Surrogate-model predictions for materials that may not exist (not simulated directly):

* ScNi<sub>2</sub>Ga–ZnO(0001) interface: ML-DFT-r2SCAN specific interface energy γ<sub>i</sub> -3.1 J/m^2